Estimated by a model fitted to DFT

Formula; Method; Work of separation [J/m²]
Fm-3m Co2MnGe(110) on Pm-3m HfRu(110); ML-r2SCAN+rVV10; 4.3